Estimates, from a fitted model

# ML-estimated total thermal conductivity [W/m·K]; ML-estimated Debye temperature [K]; ML-estimated volume per atom [Å³/atom]
Fe6Ni5W2O20 | 4.44 510 10.27
Sr4AlSi3SbO14 | 1.66 500 13.54
K6InO4Cl | 1.45 270 22.1
CdI | 0.74 120 33.8
AsSbS3 | 1.04 200 23.6
La0.02Ce0.98Sb | 2.41 210 33.1
Sr4GdHo3O10 | 1.36 380 15.74
I-4m2 Cs2Al3 | 3.40 190 34.5